Calculated results with some random noise added

monoclinic HfO2, Nb substituting for Hf beside Ca on the Hf site
functional: approximate HSE06
charge-conserving binding energy for Ca_Hf(-2) + Nb_Hf(-1) → Ca_Hf–Nb_Hf(-3): 0.12 eV